A fitted model's guesses for possibly hypothetical materials (not simulated directly)

Compound & Symmetry & System & Functional & Remark & Ionisation energy [eV] \\
\hline
Zn2Si2PAs3 & #5 & (021) surface plane, from the bulk band edges & ML-DFT-HSE06 & - & 5.4 \\
TiTeSe4 & #12 & (20-1) surface plane, from the bulk band edges & ML-DFT-r2SCAN & - & 5.2 \\
C14H22 & #14 & (001) surface plane, from the bulk band edges & ML-DFT-HSE06 & - & 5.6 \\
BiCaKF6 & #148 & (10-11) surface plane, from the bulk band edges & ML-DFT-HSE06 & - & 7.4 \\
UPb3O6 & #15 & (111) surface plane, from the bulk band edges & ML-DFT-r2SCAN & - & 5.5 \\
In3AlCl6 & Cmc21 & (010) surface, from the bulk band edges & ML-r²SCAN+rVV10 & - & 5.9 \\
HgBe2Ba2Fr4Se7 & #123 & (110) surface plane, from the bulk band edges & ML-r²SCAN+rVV10 & - & 3.8 \\
LiNaSi2Ge2O9 & #2 & (010) surface plane, from the bulk band edges & ML-DFT-r2SCAN & - & 7.8 \\
CaCl2F8 & #12 & (11-3) surface plane, from the bulk band edges & ML-DFT-r2SCAN & - & 8.4 \\
AsZrO4 & #194 & (20-21) surface plane, from the bulk band edges & ML-DFT-r2SCAN & - & 7.0 \\
lanthanum(III) selenide & #62 & (100) surface plane, from the bulk band edges & ML-DFT-HSE06 & - & 5.9 \\
PrTm3Sn3S12 & P-1 & (001) surface, from the bulk band edges & ML-DFT-HSE06 & 4f levels left out & 6.7 \\
Sm3FeZn2O8 & #166 & (01-12) surface plane, from the bulk band edges & ML-DFT-HSE06 & 4f levels left out & 5.7 \\
Tc3Ti7O20 & #109 & (110) surface plane, from the bulk band edges & ML-DFT-HSE06 & - & 7.3 \\
AgTeS2O8 & #12 & (010) surface plane, from the bulk band edges & ML-DFT-HSE06 & - & 8.0 \\
chromium trihydride & #167 & (0001) surface plane, from the bulk band edges & ML-DFT-HSE06 & - & 7.6 \\